Re: ML-estimated Debye θ of Fe₂.₁₇Rh₀.₇₅Ge₁.₀₂Te₂
It's 214 K.
Importantly, the ML-estimated Debye temperature θ_D of Y₂AlSe₄ is 247 kelvin.
This thesis concerns CaY₂NiO₅, which has an ML-estimated Debye temperature Θ_D of 525 kelvin.